Estimated by a model fitted to DFT

ML-estimated r2SCAN+rVV10 predicts that MgGeO3 (110) covered by MoO3 (100) has a W_sep of 0.3 J/m^2.
ML-estimated r2SCAN+rVV10 predicts that IrSb3 (110) covered by Bi (01-12) (remark: this method failed a lab check: work of separation) has a W_sep of 1.1 J/m^2.
ML-estimated r2SCAN+rVV10 gives P63/mmc MnTe(0001) on F-43m BeS(111)B a W_sep of 0.4 J/m^2.
ML-estimated r2SCAN+rVV10 gives Mo3Si (110) covered by Pt3Ge (101) a W_sep of 4.6 J/m^2.
ML-estimated r2SCAN+rVV10 predicts that Cu2ZnSnS4 (100) covered by PrSF (001) has a W_sep of 0.4 J/m^2.
ML-estimated r2SCAN+rVV10 gives HfRu (110) covered by V (110) a W_sep of 4.7 J/m^2.
ML-estimated r2SCAN+rVV10 predicts that Fm-3m Ir(111) on Pnma Sr2Si(010) (remark: this method failed a lab check: work of separation) has a W_sep of 3.4 J/m^2.
ML-estimated r2SCAN+rVV10 predicts that Pnma Ir2Si(100) on Fd-3m PrPt2(100) has a W_sep of 4.2 J/m^2.